Surrogate-model predictions for known or invented materials:

amorphous Sn–Ge–As–Se (16 at.% Sn, 11 at.% Ge, 13 at.% As and 60 at.% Se) / ML-r²SCAN with HSE06's shift (remark: a learned potential made the glass; this method failed a lab check) / predicted optical gap E_opt from Tauc extrapolation: 1.3 eV
amorphous Ta–Sb–S (18 at.% Ta, 3 at.% Sb and 79 at.% S) / ML-r²SCAN with HSE06's shift (remark: a learned potential made the glass; this method failed a lab check) / predicted optical gap E_opt from Tauc extrapolation: 1.8 eV
amorphous Ge–S (14 at.% Ge and 86 at.% S) / ML-r²SCAN with HSE06's shift (remark: a learned potential made the glass; this method failed a lab check) / predicted optical gap E_opt from Tauc extrapolation: 2.4 eV
amorphous Ge–Si–As (19 at.% Ge, 48 at.% Si and 33 at.% As) / ML-r²SCAN with HSE06's shift (remark: a learned potential made the glass; this method failed a lab check) / predicted optical gap E_opt from Tauc extrapolation: 1.1 eV
amorphous Ge21Sn17Se62 / ML-r²SCAN with HSE06's shift (remark: a learned potential made the glass; this method failed a lab check) / predicted optical gap E_opt from Tauc extrapolation: 1.2 eV
amorphous Hf-Ta-O-N (cation ratio Hf:Ta = 74:26, N/(N+O) = 0.28) / ML-r²SCAN with HSE06's shift (remark: a learned potential made the glass; this method failed a lab check) / predicted optical gap E_opt from Tauc extrapolation: 3.6 eV
amorphous Si-Zr-O-N (cation ratio Si:Zr = 66:34, N/(N+O) = 0.42) / ML-r²SCAN with HSE06's shift (remark: a learned potential made the glass; this method failed a lab check) / predicted optical gap E_opt from Tauc extrapolation: 3.8 eV
amorphous Sn44In35Mg14W7 oxide / ML-r²SCAN with HSE06's shift (remark: a learned potential made the glass; this method failed a lab check) / predicted optical gap E_opt from Tauc extrapolation: 2.9 eV
amorphous germanium titanium oxide (Ge0.92Ti0.08O2) / ML-r²SCAN with HSE06's shift (remark: a learned potential made the glass; this method failed a lab check) / predicted optical gap E_opt from Tauc extrapolation: 5.0 eV
amorphous Bi–Ge (47 at.% Bi and 53 at.% Ge) / ML-r²SCAN with HSE06's shift (remark: a learned potential made the glass; this method failed a lab check) / predicted optical gap E_opt from Tauc extrapolation: 0.5 eV
amorphous As–Te–Se (32 at.% As, 18 at.% Te and 50 at.% Se) / ML-r²SCAN with HSE06's shift (remark: a learned potential made the glass; this method failed a lab check) / predicted optical gap E_opt from Tauc extrapolation: 1.2 eV
amorphous La–Te–S (64 at.% La, 25 at.% Te and 11 at.% S) / ML-r²SCAN with HSE06's shift (remark: a learned potential made the glass; this method failed a lab check) / predicted optical gap E_opt from Tauc extrapolation: 2.4 eV
amorphous Si-Al-Zr-O-N (cation ratio Si:Al:Zr = 53:36:11, N/(N+O) = 0.5) / ML-r²SCAN with HSE06's shift (remark: a learned potential made the glass; this method failed a lab check) / predicted optical gap E_opt from Tauc extrapolation: 3.9 eV
amorphous In–Ge–Te–S (14 at.% In, 33 at.% Ge, 11 at.% Te and 42 at.% S) / ML-r²SCAN with HSE06's shift (remark: a learned potential made the glass; this method failed a lab check) / predicted optical gap E_opt from Tauc extrapolation: 0.8 eV
amorphous TiSiNaOx (Ti:Si:Na = 51:35:14) / ML-r²SCAN with HSE06's shift (remark: a learned potential made the glass; this method failed a lab check) / predicted optical gap E_opt from Tauc extrapolation: 4.4 eV
amorphous Al–Si–Sb–Te (47 at.% Al, 8 at.% Si, 10 at.% Sb and 35 at.% Te) / ML-r²SCAN with HSE06's shift (remark: a learned potential made the glass; this method failed a lab check) / predicted optical gap E_opt from Tauc extrapolation: 1.3 eV
amorphous Ga–Ge–Se (6 at.% Ga, 44 at.% Ge and 50 at.% Se) / ML-r²SCAN with HSE06's shift (remark: a learned potential made the glass; this method failed a lab check) / predicted optical gap E_opt from Tauc extrapolation: 0.9 eV
amorphous AlHfOx (Al:Hf = 71:29) / ML-r²SCAN with HSE06's shift (remark: a learned potential made the glass; this method failed a lab check) / predicted optical gap E_opt from Tauc extrapolation: 5.9 eV
amorphous Si82Ge14La4 oxide / ML-r²SCAN with HSE06's shift (remark: a learned potential made the glass; this method failed a lab check) / predicted optical gap E_opt from Tauc extrapolation: 6.4 eV
amorphous NbHfGeOx (Nb:Hf:Ge = 62:30:8) / ML-r²SCAN with HSE06's shift (remark: a learned potential made the glass; this method failed a lab check) / predicted optical gap E_opt from Tauc extrapolation: 4.3 eV
amorphous Al-Hf-Sr-O-N (cation ratio Al:Hf:Sr = 56:25:19, N/(N+O) = 0.46) / ML-r²SCAN with HSE06's shift (remark: a learned potential made the glass; this method failed a lab check) / predicted optical gap E_opt from Tauc extrapolation: 3.8 eV
amorphous Si–Te–Se (25 at.% Si, 24 at.% Te and 51 at.% Se) / ML-r²SCAN with HSE06's shift (remark: a learned potential made the glass; this method failed a lab check) / predicted optical gap E_opt from Tauc extrapolation: 1.5 eV
amorphous Sr77La9Si10Ti4 oxide / ML-r²SCAN with HSE06's shift (remark: a learned potential made the glass; this method failed a lab check) / predicted optical gap E_opt from Tauc extrapolation: 4.3 eV
amorphous SiTiZnNaOx (Si:Ti:Zn:Na = 61:14:12:13) / ML-r²SCAN with HSE06's shift (remark: a learned potential made the glass; this method failed a lab check) / predicted optical gap E_opt from Tauc extrapolation: 4.7 eV